Predictions of a model fitted to DFT for possibly hypothetical materials (not calculations)

1. Na$_{2}$LiSc$_{3}$O$_{6}$ (space group R-3m), 300 K: ML-r²SCAN lattice thermal conductivity without isotope scattering 5.8 W/m·K
2. Ba$_{3}$CaZn$_{2}$W$_{2}$O$_{12}$ (space group R3m): ML-r²SCAN directionally averaged lattice thermal conductivity κ$_{l}$ at 300 K for a monoisotopic composition (Peierls–Boltzmann equation, r2SCAN) 2.23 W/m·K